# Predictions of a model fitted to DFT for materials that may not exist (not calculations)

CaTiO3 (space group Pnma), interstitial H
functional: an ML model of the study of a defect (r2SCAN, against HSE06's band edges)
remark: further charges may be stable
defect's formation energy in mid-gap, under the growth that favours it: 0.11 eV

Hf7Te8 (210) (space group P4mm, tetragonal)
functional: ML-RPBE
adsorption energy of CO by RPBE: -1.69 eV

Bi4Ge3O12(100)/PbS(100) heterostructure
functional: ML-r2SCAN+rVV10 with HSE06 band edges
valence offset (film less substrate): -2.84 eV

ordered LiSe0.5S0.5 (110) (space group P4/mbm, tetragonal)
functional: ML-r2SCAN+rVV10
ionization potential: 4.76 eV

TiP on InP(001)
functional: ML-r2SCAN with HSE06 band edges
remark: this method failed a lab check
electron barrier: 0.36 eV

Ca4TlN (space group Cmcm)
functional: ML-rev-vdW-DF2
predicted band gap: 0.00 eV

La3Mg3ScSnS12 (space group P1, triclinic)
functional: ML-DFT (r2SCAN)
shear modulus: 31.0 GPa

TiTaNb4 (space group Cmmm, orthorhombic)
functional: ML-DFT (r2SCAN)
formation energy: 0.04 eV/atom